1. V$_3$Sb/GaN (0001) Schottky junction: ML-r2SCAN with HSE06 band edges (remark: this method failed a lab check) n-type Schottky barrier 0.4 eV